Please note that all values here are machine-learned estimates of the indicated method's results, not actual calculations or measurements. Some random noise has been added.

For the defect in diamond cubic Si (Fd-3m) made by adding W at an interstitial site to a monovacancy with three Te substituted in its first shell (remark: all defects neutral), the ML-predicted HSE06 hybrid DFT interstitial trapping energy is about 0.90 eV.
The value we adopt for the ML-predicted r2SCAN meta-GGA interfacial dopant segregation energy of ZrGe (FeB type) on SiGe(110) with Se on the Si sublattice at the interface (remark: an idealized interface) is -2.2 eV.
What does ML-predicted r2SCAN meta-GGA give for the relaxed separation work of W(110) on B-type pentoxide-structured Nb2O5(111) with F at 9.9 atoms per nm² trapped beneath the film (remark: not checked against measurements)? about 0.3 J/m^2.
The ML-predicted HSE06 hybrid DFT prediction for the binding energy Eb (neutral pair from neutral constituents, energy cost of separating the pair) of an As(S)-As(S) pair in cubic ZnS is 0.62 eV.
For Be on Si's site next to interstitial N in diamond cubic Si (Fd-3m), ML-predicted HSE06 hybrid DFT gives the binding energy of the complex (neutral defects, positive if bound) as 2.4 eV.
The neutral-interstitial binding energy for diamond cubic Si (Fd-3m) containing a single W interstitial attached to the vacancy-dopant cluster Te3V, according to ML-predicted HSE06 hybrid DFT, is 1.3 eV.
With the ML-predicted r2SCAN meta-GGA functional, the segregation energy (best interface site versus semiconductor bulk, negative values favour pile-up) for the Hf interstitial at the interface between MoNi3 (relaxed from COD 1522820) and Si(110) (remark: an idealized interface) works out to about -2.9 eV.
For a layer of Ag(111) on a substrate of Sr-terminated orthorhombic perovskite-structured SrHfO3(010) with a sheet density of 6.5e14 Cl atoms per cm² sandwiched between them (remark: not checked against measurements), we find the ML-predicted r2SCAN meta-GGA relaxed work of separation (cost per unit area of detaching the film, with the impurity on the more favourable face) to be 0.62 J/m^2.
At the ML-predicted HSE06 hybrid DFT level, the binding energy of the complex for neutral defects (positive = bound) for the Fe interstitial next to H incorporated on the O sublattice (Fe_i–H_O) in ceria (CeO2) (Fm-3m, #225) is about 2.2 eV.
According to ML-predicted HSE06 hybrid DFT, the pair binding strength (energy by which the neutral pair lies below its separate neutral constituents) for one S atom adsorbed on the sheet next to the Ru adatom in 1L-WSe2 equals 2.8 eV.
If you need the segregation energy per atom (most stable interface position minus a position inside the semiconductor) for an interstitial Hf atom at the junction of Ti2Ga3 and Si(111) (remark: an idealized interface), ML-predicted r2SCAN meta-GGA gives -2.21 eV.
The binding energy (positive if they attract) (between neutral defects) that ML-predicted HSE06 hybrid DFT assigns to the Ni(W)–P(Se) pair in 2H-Se₂W (P6₃/mmc) is 0.62 eV.
With the ML-predicted r2SCAN meta-GGA functional, the segregation energy (dopant energy at the best interface site minus that inside the semiconductor) for the Hf_i defect at the Si(110) face beneath a layer of YZn3 (remark: an idealized interface) works out to -2.5 eV.
Using ML-predicted r2SCAN meta-GGA, we find that the relaxed separation energy per unit area for the Bi(0001)/MgB-terminated aluminium diboride-structured MgB2(10-14) interface after the addition of F at a dose of 1.2e15 cm^-2 (remark: not checked against measurements) is 0.0 J/m^2.
In the case of Co2Si-structured Ni2Si(210) coated with Au(111), with F at a dose of 5.6e14 cm^-2 at the boundary (remark: not checked against measurements), the work of separation (relaxed separated slabs minus the joined interface, per unit area, with the impurity on its preferred side) from ML-predicted r2SCAN meta-GGA is 0.55 J/m^2.
